Rough figures, taken from calculations and perturbed at random

α-Al2O3, substitutional Cl on the O site directly beside Ca on the Al sublattice by approximate HSE06 -> neutral binding energy 8.61 eV
4H-SiC, As on Si's site next to F on C's site by approximate HSE06 -> charge-conserving binding energy for As_Si(+1) + F_C(0) → As_Si–F_C(+1) 1.97 eV
Hf0.5Zr0.5O2 in hafnia's polar orthorhombic form, with Hf and Zr in alternate (001) planes, one Ta atom in place of a host Hf atom with Sc at a site normally held by Hf as its nearest neighbour by approximate HSE06 -> binding energy associated with Sc_Hf(-1) + Ta_Hf(0) → Sc_Hf–Ta_Hf(-1) -0.09 eV
wurtzite AlN, Be on Al's site next to Hf on Al's site by approximate HSE06 -> energy released by the reaction Be_Al(-1) + Hf_Al(0) → Be_Al–Hf_Al(-1) 0.06 eV
diamond cubic Si (Fd-3m), substitutional In on the Si sublattice paired with N replacing a Si atom by approximate HSE06 -> stabilization energy of the pair in In_Si(-1) + N_Si(+1) → In_Si–N_Si(0) 1.63 eV
crystalline InGaZnO4, with Ga and Zn ordered in rows, Ga_Zn-Si_Ga complex by approximate HSE06 -> binding energy (positive if they attract) (Fermi level at mid-gap) -0.41 eV
monoclinic HfO2 (P21/c), F_O-Lu_Hf complex by approximate HSE06 -> binding energy in the neutral charge state 5.55 eV